Estimated by a model fitted to DFT

[surrogate r2SCAN+rVV10] Fm-3m YH2(111) on Pn-3m SiC2N4(111) (remark: this method failed a lab check: work of separation): ideal work of separation = 1.2 J m-2